Crystal; Symmetry; Case; Method; Ionization energy [eV]
rhombohedral Sr2Ca2PtO6; R-3, #148; (0001) face, from the bulk band edges; ML-r²SCAN; 2.5
triclinic Nb2Cu3S2O10; P1, #1; (121) face, from the bulk band edges; ML-r²SCAN+U; 5.8